Rough figures, taken from calculations and perturbed at random.

The predicted (+/0) CTL above the VBM for Mg on Al's site next to Zr on Al's site in α-Al2O3 (R-3c), using approximate PBE0, is 0.7 eV.
Method: approximate r²SCAN; property: (0/−) CTL above the VBM; structure: the complex formed by a fluorine substitutional on oxygen and a zinc substitutional on tin in rutile SnO2; value: about 0.54 eV.
The (4+/3+) CTL above the VBM obtained with approximate HSE06 for the complex formed by a nitrogen substitutional on oxygen and a silicon substitutional on zirconium in monoclinic ZrO2 (remark: N_O–Si_Zr(+4) has rearranged away from the named sites) is 1.21 eV.
When the complex formed by an oxygen substitutional on carbon and a phosphorus substitutional on silicon in 4H-SiC (P6_3mc) is treated with approximate r²SCAN, the (3+/2+) CTL above the VBM is -0.55 eV.
The approximate PBE0 functional places the (+/0) CTL above the VBM for Al on Sc's site next to Al on Sc's site in cubic Sc2O3 (Ia-3) at 1.24 eV.
For the complex formed by a carbon substitutional on oxygen and a zirconium substitutional on hafnium in monoclinic HfO2, the (+/2−) CTL above the VBM expected from approximate r²SCAN is 2.3 eV.
For the complex formed by a fluorine substitutional on oxygen and a nitrogen substitutional on oxygen in sapphire (Al2O3), approximate r²SCAN gives the (2+/+) CTL above the VBM as about -0.1 eV.
The (0/−) CTL above the VBM for a missing tin atom in rutile SnO2 (P4_2/mnm) (remark: v_Sn(0) can rearrange into a lower defect; the host may rearrange around v_Sn(0); the host may rearrange around v_Sn(-1); v_Sn can rearrange into a lower defect), according to approximate r²SCAN, is about 0.96 eV.
The approximate HSE06 value of the (0/−) CTL above the VBM for the complex formed by a titanium substitutional on aluminum and hydrogen in an interstitial position in alpha-Al2O3 (R-3c) is 5.8 eV.
